formula & symmetry & case & functional & remark & result \\
\hline
amorphous Hf89Al11 oxynitride with 50% N & - & - & ML-r2SCAN+rVV10 & a learned potential made the glass & formation energy per atom (E_form) -2.6 eV atom⁻¹ \\
glassy La10.7Zr10.7Mg9.2Ge7.6O61.8 & - & - & ML-r2SCAN with HSE06's shift & a learned potential made the glass; this method failed a lab check & estimated optical gap E_opt from Tauc extrapolation 5.3 eV \\
Th3Fe14Be & P-62m & - & ML-HSE06 hybrid DFT & - & estimated band gap 0.0 eV \\
bismuth(0001)–magnesium silicon nitride (010) interface & - & - & ML-r2SCAN+rVV10 & this method failed a lab check & separation work 0.4 J/m^2 \\
orthorhombic calcium orthostannate (111) with a cubic cesium zirconium chloride (110) overlayer & - & - & ML-r2SCAN+rVV10 & this method failed a lab check & ideal work of separation (W_sep) 0.4 J/m^2 \\
Ca2Cr17GeO18 & Cmmm, orthorhombic & - & ML-r2SCAN meta-GGA & - & formation energy -1.9 eV atom⁻¹ \\
a-SiO2/InLa interface & - & - & ML-r2SCAN meta-GGA & a learned potential made the glass; this method failed a lab check & metal gate effective work function 3.2 eV \\
Tl6Fe3Cl14 & P1, triclinic & (101) slab, from the bulk band edges & ML-HSE06 hybrid DFT & - & IP 6.9 eV \\
Rb12U9Sn2Te10S30 & I-4m2, tetragonal & - & ML-HSE06 hybrid DFT & - & estimated band gap 0.9 eV \\
AlO2 & C2/m, monoclinic & - & ML-r2SCAN meta-GGA & - & hole mass 2.4 m_0 \\
Ta alloyed with Bi (T = 800 K) & - & - & ML-r2SCAN meta-GGA & - & free energy of grain boundary segregation -0.7 eV \\
LaTbO3 & Pnma, orthorhombic & for T = 300 K & ML-r2SCAN meta-GGA & - & lattice thermal conductivity without isotope scattering 1.9 W/(m·K) \\
NaMgP & P4/nmm, tetragonal & interstitial Na diffusion, ion charge: 2, path: the easiest & ML-r2SCAN on a learned potential's paths & - & migration energy 0.3 eV \\
TlSnInCl6 & P312, trigonal & - & ML-r2SCAN+rVV10 & - & hole mass 2.7 m_0 \\
Pd & - & dilute solid solution of antimony & ML-r2SCAN meta-GGA & - & solution enthalpy referenced to the pure solute element -1.7 eV \\
GaSb/In0.125Al0.875Sb on GaSb(110) & - & - & ML-HSE06 + spin-orbit coupling & this method failed a lab check & conduction band offset of In0.125Al0.875Sb with respect to GaSb 0.4 eV \\
BaHg2SnTe4 & I-42m, tetragonal & pair of Hg_Ba and Ba_Hg antisite defects, charge: 0 & ML-r2SCAN+rVV10 & - & site-exchange energy for two neighboring atoms 1.2 eV \\
palladium(001)–strontium stannate (001) interface & - & - & ML-r2SCAN+rVV10 with HSE06 band edges & - & φ_Bn 0.8 eV \\
Zr4AuZn & P4/mmm, tetragonal & (001) slab & ML-DFT (PBEsol) & - & surface formation energy 1.6 J/m^2 \\
AsCrF6 & R-3, rhombohedral & - & ML-r2SCAN+U & - & m_e* 2.6 m_0 \\
KHg2AlSe4 & C2/m, monoclinic & - & ML-r2SCAN+rVV10 & - & formation energy -0.8 eV atom⁻¹ \\
Zr8Tc & R32, rhombohedral & - & ML-r2SCAN meta-GGA & - & incompressibility 100 GPa \\
glassy Ga35.1Zn4.1In1.6O59.2 & - & - & ML-r2SCAN meta-GGA & a learned potential made the glass & static relative permittivity 12 \\
glassy Al24.6Sr19.3O56.1 & - & - & ML-r2SCAN+rVV10 & a learned potential made the glass & volumetric mass density 3.7 g/cm³ \\